Estimates for ideal, clean interfaces

estimated r²SCAN+rVV10 predicts that cubic TaN(100) deposited on Cu2CdGeTe4(001) (remark: this method failed a lab check: work of separation) has a W_sep of 1.14 J/m2.
estimated r²SCAN+rVV10 gives Hf3AlN(001) deposited on cubic C(111) (remark: this method failed a lab check: work of separation) a W_sep of 5.46 J/m2.
estimated r²SCAN+rVV10 predicts that Nb5N6(10-12) deposited on triclinic HfZrO4(101) [baddeleyite (-101)] (remark: this method failed a lab check: work of separation) has a W_sep of 2.49 J/m2.
estimated r²SCAN+rVV10 gives Pt(100) deposited on IrGe4(10-11) a W_sep of 3.95 J/m2.
estimated r²SCAN+rVV10 gives Pb(111) on HfO2(111) (baddeleyite structure) (remark: this method failed a lab check: a work of adhesion's change between two substrates) a W_sep of 0.46 J/m2.
estimated r²SCAN+rVV10 predicts that K(100) deposited on Ti3AlC(100) has a W_sep of 0.64 J/m2.
estimated r²SCAN+rVV10 gives Pnma NiSi(111) on P63/mmc Hf2S(0001) a W_sep of 4.7 J/m2.
estimated r²SCAN+rVV10 gives I4/mmm SrGa4(101) on Pnma GeSe(100) (remark: this method failed a lab check: work of separation) a W_sep of 0.83 J/m2.
estimated r²SCAN+rVV10 predicts that CrB(111) deposited on ScTe(10-10) has a W_sep of 1.33 J/m2.
estimated r²SCAN+rVV10 gives Cmc21 Zn2PN3(100) on Pmc21 AlInN2(010) [wurtzite (10-10)] a W_sep of 1.64 J/m2.
estimated r²SCAN+rVV10 gives P4/mmm TaRu(101) on P42/nmc ZrO2(101) (remark: this method failed a lab check: work of separation) a W_sep of 2.43 J/m2.
estimated r²SCAN+rVV10 gives Bi2Ru2O7(111) deposited on ε-GaSe(0001) (remark: this method failed a lab check: work of separation) a W_sep of 0.61 J/m2.
estimated r²SCAN+rVV10 gives Pm-3m NdB6(111) on P63/mmc WSe2(0001) (remark: this method failed a lab check: work of separation) a W_sep of 0.46 J/m2.
estimated r²SCAN+rVV10 predicts that Pnma IrGe(011) on P63/mmc NiAs(10-10) has a W_sep of 1.74 J/m2.
estimated r²SCAN+rVV10 gives Fd-3m Ti2C(111) on P6/mmm SrPd5(10-10) a W_sep of 5.07 J/m2.
estimated r²SCAN+rVV10 gives P63/mmc Ru(10-10) on C2/m NbAs2(001) a W_sep of 4.34 J/m2.
estimated r²SCAN+rVV10 gives Mo2GaC(10-10) deposited on TiO2(110) [P42/mnm] (remark: this method failed a lab check: work of separation) a W_sep of 1.17 J/m2.
estimated r²SCAN+rVV10 gives P42/mnm SnO2(100) on P63/mmc GaS(0001) a W_sep of 0.29 J/m2.
estimated r²SCAN+rVV10 predicts that MgF2(100) deposited on GeSe(100) has a W_sep of 0.23 J/m2.
estimated r²SCAN+rVV10 predicts that P6/mmm AlB2(10-11) on P63/mmc WB2(0001) has a W_sep of 5.27 J/m2.
estimated r²SCAN+rVV10 predicts that δ-NbN(100) deposited on Ti2GaN(0001) has a W_sep of 4.02 J/m2.
estimated r²SCAN+rVV10 predicts that V2B3(111) deposited on TaGe2(10-11) has a W_sep of 2.93 J/m2.
estimated r²SCAN+rVV10 gives R-3 ZnSnF6(01-12) on P21/m HfS3(001) a W_sep of 0.2 J/m2.
estimated r²SCAN+rVV10 gives TiN(100) deposited on LaSn3(110) a W_sep of 0.96 J/m2.